Si₀.₇₃Y₀.₂₇O₁.₀₃₂N₀.₅₅₆ glass was studied in ML-HSE06 (remark: a learned potential made the glass), where its predicted gap with tail states equals 4.53 eV.